crystal  space group  theory  electron band mass [m_e]
PrLa2Fr3Te6  #166  ML-r2SCAN+rVV10  0.57
Sb2B3N3TeI  P321  ML-r2SCAN+rVV10  0.40
YIn(PO4)2  I-4m2  ML-r2SCAN+rVV10  0.49
In6Al2Mg3Ba9As16  #2  ML-r2SCAN+rVV10  0.43
RuMgF6  #163  ML-r2SCAN  29
SrLa3CrAs8S13  P63  ML-r2SCAN  8.5
sodium niobium oxide  #127  ML-r2SCAN+rVV10, without spin-orbit coupling, over all directions  0.47
Cu2CoInAs2Cl9  #107  ML-r2SCAN+U+rVV10  4.5
Na4Li5In3O9  #15  ML-r2SCAN  0.40
C12H8RuN10  #12  ML-r2SCAN+rVV10  7.6
PdCuSrF6  #149  ML-r2SCAN  26.6
Nb4Mn11O21  #165  ML-r2SCAN+U  2.41
C16H11AgF2N3O2P  P-1  ML-r2SCAN+rVV10  6.2
CaGe2P2  P42mc  ML-r2SCAN  0.43
Al3Cs3Se10  #2  ML-r2SCAN+rVV10  2.04
Fe3MnZn2O8  #160  ML-r2SCAN+U  2.53
Ca5O4S  #166  ML-r2SCAN+U+rVV10  0.57
VNa6O5Br  #216  ML-r2SCAN+rVV10  7.5
Zn3Ba2Se5  #119  ML-r2SCAN  0.270
Ag6Tl2Na3K15Br30  #12  ML-r2SCAN+rVV10  1.07
Tl2SeHBr  #11  ML-r2SCAN+rVV10  0.30
CdBaP4O12  #14  ML-r2SCAN  0.57
Zn4MnLi2Ge2Te7S  #15  ML-r2SCAN  0.62
AlLaCaO4  #107  ML-r2SCAN+rVV10  0.61
K2Na3LuMo4O16  Cc  ML-r2SCAN  8.9
Sr9Mg6As6P4  P-3m1  ML-r2SCAN+rVV10  0.51
KGaO2  Fd-3m  ML-r2SCAN  0.40
Sc11O18  #1  ML-r2SCAN+U  16.9
SnSrLi2F6  #1  ML-r2SCAN+rVV10  1.17
AlGaLiSbO6  #33  ML-r2SCAN  0.40
Y3CuSiSe7  P63  ML-r2SCAN  0.70
RbSi3As3  #31  ML-r2SCAN+rVV10  0.42